- trigonal Sb<sub>2</sub>Te (0001) on top of hexagonal BN (0001): ML-r2SCAN+rVV10 with HSE06 band edges (remark: this method failed a lab check) p-type Schottky barrier 2.54 eV
- NaAl<sub>5</sub>S<sub>8</sub> (C2/m): ML-r2SCAN+SOC coefficient α of the linear-in-k spin splitting in the conduction band 0.0000 eV Å